Approximate values from a learned model for possibly hypothetical materials

We ran ML-DFT-r2SCAN on NaCaLa2Rh4O12 in No. 6 and found that its formation energy is -1.96 eV/atom.